Estimated by a model fitted to DFT

3C-SiC, nearest-neighbor pair of Ti replacing a Si atom and N on the Si site by ML-HSE06 -> binding energy with the Fermi level at the valence band's top 0.19 eV
HfO2 [P21/c], +2 state of the Fe interstitial, monoclinic by estimated r2SCAN -> migration energy 3.45 eV